Predictions of a model fitted to DFT for known or invented materials (not first-principles results)

1. ScNiSi/GaP(110) Schottky contact: ML-r²SCAN with HSE06 band edges (remark: this method failed a lab check) electron Schottky barrier 1.08 eV
2. MgY/Si(111) Schottky contact, with B segregation: ML-r²SCAN with HSE06 band edges (remark: this method failed a lab check) electron Schottky barrier 0.37 eV